Surrogate-model predictions

We ran ML-predicted DFT-HSE06 on the F-Sc pair (F$_{O}$–Sc$_{In}$) in bixbyite In$_2$O$_3$ and found that its E$_{bind}$ for F$_{O}^{•}$ + Sc$_{In}^{×}$ -> (F$_{O}$-Sc$_{In}$)$^{•}$ (isolated defects minus complex) is 0.12 eV.

We ran surrogate DFT-r2SCAN on B migration by the interstitial mechanism in GeO2 [P42/mnm] (rutile, charge -1) and found that its migration barrier is 1.67 eV.